Learned estimates of DFT results (not first-principles results):

ML-r²SCAN+rVV10 with HSE06 band edges predicts that a Ca antisite on the Mg site in Bi₁₆Ca₁₆Mg₇Mn (#1) (remark: further charges may be stable) has a transition level ε(+/0) measured from the VBM of 0.0 eV.
ML-DD-RSH-CAM predicts that a P antisite on the In site in indium phosphate (InPO₄) (#13) (remark: further charges may be stable) has a transition level ε(+/0) measured from the VBM of 4.6 eV.
ML-HSE06 gives Ga substituting for Cd in As₄BeCdSn₂ (#82) (remark: further charges may be stable) a transition level ε(+/0) measured from the VBM of 0.8 eV.
ML-DD-RSH-CAM predicts that a H vacancy in H₄Rb₂Zn (#62) (remark: further charges may be stable) has a transition level ε(+/0) measured from the VBM of 4.2 eV.
ML-HSE06 predicts that Ge vacancy in Ni2GeO4 (Imma) (remark: further charges may be stable) has a transition level ε(+/0) measured from the VBM of 0.6 eV.
ML-r²SCAN+rVV10 with HSE06 band edges predicts that Ta substituting for Se in Ba₃BrInSe₄ (#140) (remark: further charges may be stable) has a transition level ε(+/0) measured from the VBM of 1.8 eV.
ML-HSE06 predicts that La substituting for Ba in ordered Ba₀.₅Sr₀.₅ZnOSe (#156) (remark: further charges may be stable) has a transition level ε(+/0) measured from the VBM of 3.2 eV.
ML-r²SCAN+rVV10 with HSE06 band edges predicts that a Ga antisite on the P site in Ga₂MgP₄Si (#82) (remark: further charges may be stable) has a transition level ε(+/0) measured from the VBM of 0.7 eV.
ML-HSE06 predicts that Si substituting for Al in AlO₉V₃ (#15) (remark: further charges may be stable) has a transition level ε(+/0) measured from the VBM of 3.0 eV.
ML-HSE06 predicts that C substituting for O in ordered Hf₀.₈₇₅Ti₀.₁₂₅O₂ (#1) (remark: further charges may be stable) has a transition level ε(+/0) measured from the VBM of 3.0 eV.
ML-r²SCAN with HSE06 band edges gives a native N interstitial in In₁₇N₃O₂₁ (#1) (remark: further charges may be stable) a transition level ε(+/0) measured from the VBM of 1.5 eV.
ML-HSE06 predicts that B substituting for P in beryllium diphosphide (BeP₂) (#15) (remark: further charges may be stable) has a transition level ε(+/0) measured from the VBM of 0.1 eV.
ML-r²SCAN+rVV10 with HSE06 band edges predicts that Y substituting for Cd in CdHg₂Te₃ (#36) (remark: further charges may be stable) has a transition level ε(+/0) measured from the VBM of 0.5 eV.
ML-DD-RSH-CAM gives Si on Ga's site in ZnGa4As4S (R3m) (remark: further charges may be stable) a transition level ε(+/0) measured from the VBM of 1.6 eV.
ML-DD-RSH-CAM gives interstitial Cu in O₈Sn₃Ti (#71) (remark: further charges may be stable) a transition level ε(+/0) measured from the VBM of 4.3 eV.
ML-r²SCAN with HSE06 band edges predicts that O vacancy in Ca2MgTeO6 (C2/m) (remark: further charges may be stable) has a transition level ε(+/0) measured from the VBM of 2.3 eV.